Formula & Space group & Functional & Hole effective mass m$_{h}$* [m_e] \\
\hline
rhombohedral RbZr$_{2}$(PO$_{4}$)$_{3}$ (rubidium zirconium phosphate) & R$\bar{3}$c, no. 167 & ML-r²SCAN & 3.1 \\